According to ML-r²SCAN+rVV10, melt-quenched amorphous (La$_2$O$_3$)$_{0.408}$(MgO)$_{0.592}$ (remark: a learned potential made the glass) has a Young's modulus E of 88 GPa.
According to ML-r²SCAN+rVV10, melt-quenched amorphous Ag$_6$Sb$_{35}$Se$_{59}$ (at.%) (remark: a learned potential made the glass) has a Young's modulus E of 20.8 GPa.
At the ML-r²SCAN+rVV10 level, melt-quenched amorphous Al$_8$Si$_{12}$Te$_{43}$Se$_{37}$ (at.%) (remark: a learned potential made the glass) shows a Young's modulus E of 17.2 GPa.
According to ML-r²SCAN+rVV10, melt-quenched amorphous Si$_{47}$H$_{46}$N$_7$ (mass density 1.890 g cm⁻³) (remark: a learned potential made the glass) has a Young's modulus E of 55 GPa.
According to ML-r²SCAN+rVV10, melt-quenched amorphous Al$_2$O$_3$–TiO$_2$ (92.3 mol% Al$_2$O$_3$, 7.7 mol% TiO$_2$) (remark: a learned potential made the glass) has a Young's modulus E of 162 GPa.
At the ML-r²SCAN+rVV10 level, melt-quenched amorphous ZnO–HfO$_2$–GeO$_2$ (79 mol% ZnO, 13 mol% HfO$_2$, 8 mol% GeO$_2$) (remark: a learned potential made the glass) shows a Young's modulus E of 96 GPa.
According to ML-r²SCAN, a-Fe$_{42}$Al$_{29}$B$_{29}$ (at.%) (remark: a learned potential made the glass; the modulus is about 15% above a fully relaxed glass's) has a Young's modulus E of 181 GPa.
According to ML-r²SCAN+rVV10, melt-quenched amorphous Al$_{13}$P$_{29}$Se$_{58}$ (at.%) (remark: a learned potential made the glass) has a Young's modulus E of 20.7 GPa.
At the ML-r²SCAN+rVV10 level, melt-quenched amorphous Bi$_{12}$As$_{42}$Te$_{30}$Se$_{16}$ (at.%) (remark: a learned potential made the glass) shows a Young's modulus E of 21.0 GPa.
According to ML-r²SCAN, a-Fe$_{64}$Ni$_{22}$P$_{14}$ (at.%) (remark: a learned potential made the glass; the modulus is about 15% above a fully relaxed glass's) has a Young's modulus E of 139 GPa.
According to ML-r²SCAN+rVV10, melt-quenched amorphous (B$_2$O$_3$)$_{0.51}$(Bi$_2$O$_3$)$_{0.45}$(Ta$_2$O$_5$)$_{0.04}$ (remark: a learned potential made the glass) has a Young's modulus E of 49.6 GPa.
According to ML-r²SCAN+rVV10, melt-quenched amorphous (ZrO$_2$)$_{0.567}$(TiO$_2$)$_{0.322}$(La$_2$O$_3$)$_{0.111}$ (remark: a learned potential made the glass) has a Young's modulus E of 119 GPa.
According to ML-r²SCAN+rVV10, melt-quenched amorphous Ti$_{58}$C$_{35}$H$_7$ (at.%, mass density 2.221 g cm⁻³) (remark: a learned potential made the glass) has a Young's modulus E of 188 GPa.
According to ML-r²SCAN+rVV10, amorphous Si67B17Zn16 oxide (remark: a learned potential made the glass) has a Young's modulus E of 53 GPa.
According to ML-r²SCAN+rVV10, melt-quenched amorphous Ge$_{22}$Si$_{18}$As$_{60}$ (at.%) (remark: a learned potential made the glass) has a Young's modulus E of 49.1 GPa.
According to ML-r²SCAN, a-W$_{70}$Nb$_{24}$Zr$_6$ (at.%) (remark: a learned potential made the glass; the modulus is about 15% above a fully relaxed glass's) has a Young's modulus E of 175 GPa.
At the ML-r²SCAN+rVV10 level, melt-quenched amorphous Ge$_{54}$As$_{23}$Se$_{23}$ (at.%) (remark: a learned potential made the glass) shows a Young's modulus E of 46.5 GPa.
At the ML-r²SCAN+rVV10 level, melt-quenched amorphous (SiO$_2$)$_{0.764}$(Li$_2$O)$_{0.124}$(TiO$_2$)$_{0.112}$ (remark: a learned potential made the glass) shows a Young's modulus E of 66 GPa.
At the ML-r²SCAN+rVV10 level, melt-quenched amorphous Al$_{27}$Te$_{61}$S$_{12}$ (at.%) (remark: a learned potential made the glass) shows a Young's modulus E of 23.9 GPa.
At the ML-r²SCAN+rVV10 level, melt-quenched amorphous (Y$_2$O$_3$)$_{0.434}$(SrO)$_{0.529}$(Ta$_2$O$_5$)$_{0.037}$ (remark: a learned potential made the glass) shows a Young's modulus E of 82 GPa.
At the ML-r²SCAN+rVV10 level, amorphous La37Ti33Ge30 oxide (remark: a learned potential made the glass) shows a Young's modulus E of 86 GPa.
According to ML-r²SCAN+rVV10, amorphous Si25In75 (remark: a learned potential made the glass) has a Young's modulus E of 45.0 GPa.
According to ML-r²SCAN, amorphous W29Ni38P19B14 (remark: a learned potential made the glass; the modulus is about 15% above a fully relaxed glass's) has a Young's modulus E of 177 GPa.
According to ML-r²SCAN, melt-quenched amorphous Cu$_{53}$N$_{47}$ (at.%) (remark: a learned potential made the glass; the modulus is about 15% above a fully relaxed glass's) has a Young's modulus E of 63 GPa.